Properties predicted by machine learning for real and hypothetical materials (not calculations).

At the ML-r²SCAN level, Ti2Pd13Mn [No. 166] shows a spontaneous magnetization of 0.188 T.